Surrogate-model predictions

[estimated r2SCAN+rVV10] Pnma Ni2Si(100) on Pn-3m Ag2O(110) (remark: this method failed a lab check: work of separation): interface separation energy = 2.49 J/m^2